Task: estimate the ML-HSE06 result for ScY3O6 (R-3).
Answer: electronic permittivity 3.58

Task: estimate the ML-r²SCAN+rVV10 with HSE06 band edges result for Li on Zn's site in ZnTe (F-43m) (remark: further charges may be stable).
Answer: transition level above valence band (0/-1) 0.06 eV

Q: What does ML-r2SCAN give for a (100)-oriented TiPbO3 surface (P21/c)?
A: The ionization potential is 5.32 eV.

Task: estimate the ML-PBEsol result for Bi3Cu2Zr12As4P3 (P-6m2).
Answer: energy of formation -0.98 eV per atom

Q: What does ML-r²SCAN+rVV10 give for the Ta2Si(112)–Fe(110) interface (remark: this method failed a lab check)?
A: The work of separation is 4.33 J/m².

Task: estimate the ML-r2SCAN result for Cr13Mn2S20 (P-1).
Answer: energy of formation -1.02 eV per atom

Q: What does ML-r2SCAN give for IrMoV3Mn3 (Pmmm)?
A: The energy of formation is -0.23 eV per atom.

Task: estimate the ML-HSE06 result for a-Sb0.34Ge0.23Se0.22Te0.21 (remark: a learned potential made the glass).
Answer: estimated gap without tail states 1.33 eV

Task: estimate the ML-HSE06+SOC result for the interface of ZnTe0.3125S0.6875 with ZnSe, coherently strained to (001)-oriented GaP (remark: this method failed a lab check).
Answer: electron barrier from the first layer into the second -0.04 eV

Task: estimate the ML-r²SCAN+rVV10 result for a (100)-oriented Au2BaSbAs surface (P21/m).
Answer: surface energy 0.68 J/m²

Q: What does ML-r2SCAN give for a-SiO2/(Tm,Ge)O_x/a-HfO2 (Tm:Ge = 75:25 in the interlayer) (remark: a learned potential made the glass; this method failed a lab check; the HfO2 is largely crystalline)?
A: The threshold shift is -0.220 V.

Task: estimate the ML-r2SCAN result for Co7Fe3H5 (Pmma).
Answer: estimated band gap 0.00 eV

Q: What does ML-r²SCAN+rVV10 with HSE06 band edges give for monoclinic LaTaO4(001)/cubic BeS(110)?
A: The valence offset (film less substrate) is -1.75 eV.

Q: What does ML-r2SCAN give for a (112)-oriented RuCo2Mn surface (P4/mmm)?
A: The work function is 4.45 eV.

Task: estimate the ML-r²SCAN with HSE06 band edges result for Mg2Er/β-Ga2O3(001) (remark: this method failed a lab check; 4f levels left out).
Answer: electron barrier -0.14 eV

Q: What does ML-r²SCAN+rVV10 with HSE06 band edges give for P63/mcm Zr5Si3(10-10) on I4/mmm Sr3Ti2O7(001) (remark: this method failed a lab check)?
A: The electron barrier is -0.06 eV.